Estimated by a model fitted to DFT

{"formula": "MgO", "sg": "Fm-3m", "case": "Y on Mg's site next to a vacancy of Mg", "xc": "surrogate HSE06", "remark": "shallow levels aren't counted", "acceptor ionization energy (0/−1) [eV]": 0.75}
{"formula": "cubic indium oxide", "case": "B–Cu complex (B_In–Cu_i)", "xc": "surrogate HSE06", "remark": "shallow levels aren't counted", "ε(+2/+1) − Ev [eV]": 1.65}
{"formula": "silicon", "case": "B–Be complex (B_Si–Be_Si)", "xc": "estimated HSE06", "remark": "shallow levels aren't counted", "ε(−1/−2) − Ev [eV]": 0.37}
{"formula": "monoclinic hafnium oxide", "sg": "#14", "case": "Ti–Co complex (Ti_Hf–Co_i)", "xc": "estimated HSE06", "remark": "shallow levels aren't counted", "acceptor ionization energy (0/−1) [eV]": 4.31}
{"formula": "θ-alumina", "case": "defect pair of O-site Te and a vanadium interstitial defect", "xc": "ML-predicted HSE06", "remark": "shallow levels aren't counted", "ε(+3/+2) − Ev [eV]": 0.95}
{"formula": "zinc oxide", "case": "S–Zn complex (S_O–Zn_O)", "xc": "estimated HSE06", "remark": "shallow levels aren't counted", "ε(+4/+2) − Ev [eV]": 0.86}
{"formula": "β-gallium oxide", "sg": "#12", "case": "In–Na complex (In_Ga–Na_Ga)", "xc": "surrogate HSE06", "remark": "shallow levels aren't counted", "ε(−1/−2) − Ev [eV]": 1.39}
{"formula": "hafnon (hafnium silicate)", "case": "defect pair of Hf-site Cu and a vanadium interstitial defect", "xc": "ML-HSE06", "remark": "shallow levels aren't counted", "ε(−1/−2) − Ev [eV]": 4.89}
{"formula": "wurtzite AlN", "sg": "P63mc", "case": "S on N's site next to Sn on Al's site", "xc": "surrogate HSE06", "remark": "shallow levels aren't counted", "ε(+2/0) − Ev [eV]": 3.56}
{"formula": "2H-tungsten diselenide", "sg": "#194", "case": "Mg–Cu complex (Mg_W–Cu_i)", "xc": "ML-predicted HSE06", "remark": "shallow levels aren't counted", "ε(+1/0) − Ev [eV]": 0.04}
{"formula": "4H-silicon carbide", "sg": "#186", "case": "Pd–Ti complex (Pd_C–Ti_Si)", "xc": "estimated HSE06", "remark": "shallow levels aren't counted", "acceptor ionization energy (0/−1) [eV]": 1.95}
{"formula": "hexagonal lanthanum oxide", "sg": "#164", "case": "defect pair of a Cl interstitial defect and a vanadium interstitial defect", "xc": "ML-predicted HSE06", "remark": "shallow levels aren't counted", "ε(+2/+1) − Ev [eV]": 2.92}
{"formula": "gallium arsenide", "case": "Na–F complex (Na_Ga–F_i)", "xc": "surrogate HSE06", "remark": "shallow levels aren't counted", "acceptor ionization energy (0/−1) [eV]": 0.18}
{"formula": "cubic ceria", "case": "B–vacancy complex (B_Ce–V_O)", "xc": "ML-estimated HSE06", "remark": "shallow levels aren't counted", "ε(+1/0) − Ev [eV]": 2.98}
{"formula": "h-boron nitride", "sg": "#194", "case": "B–Hf complex (B_N–Hf_B)", "xc": "estimated HSE06", "remark": "shallow levels aren't counted", "ε(+1/0) − Ev [eV]": 2.09}
{"formula": "InGaZnO4", "sg": "P2/m", "case": "Ag on Zn's site next to Mg on Ga's site, an ordered alloy", "xc": "ML-HSE06", "remark": "shallow levels aren't counted", "ε(−1/−2) − Ev [eV]": 1.39}
{"formula": "beta-Si3N4", "sg": "P63/m", "case": "S on N's site next to a vacancy of N", "xc": "surrogate HSE06", "remark": "shallow levels aren't counted", "acceptor ionization energy (0/−1) [eV]": 4.29}
{"formula": "sinoite (disilicon dinitride oxide)", "case": "Hf–Be complex (Hf_Si–Be_i)", "xc": "estimated HSE06", "remark": "shallow levels aren't counted", "ε(0/−2) − Ev [eV]": 5.96}
{"formula": "anatase titanium dioxide", "case": "Ta–Mn complex (Ta_Ti–Mn_i)", "xc": "ML-predicted HSE06", "remark": "shallow levels aren't counted", "ε(+6/+5) − Ev [eV]": 1.18}
{"formula": "cubic diamond (carbon)", "case": "Ge–Fe complex (Ge_C–Fe_i)", "xc": "ML-predicted HSE06", "remark": "shallow levels aren't counted", "acceptor ionization energy (0/−1) [eV]": 4.38}
{"formula": "low quartz (silica)", "case": "Ge–Y complex (Ge_Si–Y_Si)", "xc": "estimated HSE06", "remark": "shallow levels aren't counted", "acceptor ionization energy (0/−1) [eV]": 2.09}
{"formula": "zinc-blende GaP", "sg": "F-43m", "case": "Ge on Ga's site next to Se on P's site", "xc": "ML-estimated HSE06", "remark": "shallow levels aren't counted", "ε(+2/0) − Ev [eV]": 1.92}
{"formula": "zirconium silicate", "sg": "#141", "case": "Ag–P complex (Ag_Zr–P_Si)", "xc": "estimated HSE06", "remark": "shallow levels aren't counted", "ε(−2/−4) − Ev [eV]": 6.29}
{"formula": "calcium fluoride", "sg": "#225", "case": "Ge–Na complex (Ge_Ca–Na_Ca)", "xc": "ML-HSE06", "remark": "shallow levels aren't counted", "ε(−1/−3) − Ev [eV]": 8.07}